Estimated by a model fitted to DFT

According to ML-estimated r2SCAN+rVV10, orthorhombic IrSi(101) on top of cubic LiZn(110) has a work of interfacial separation of 2.62 J m-2.
According to ML-estimated r2SCAN+rVV10, orthorhombic Sb$_{2}$Se$_{3}$(101) on top of rhombohedral KTbS$_{2}$(10$\bar{1}$4) has a work of interfacial separation of 0.36 J m-2.